ML-HSE06 gives Rb3YBi2S6 (space group R-3) an estimated Eg of 2.9 eV.
ML-HSE06 gives Cu3Pt3Cs8 (space group R-3m) an estimated Eg of 0.0 eV.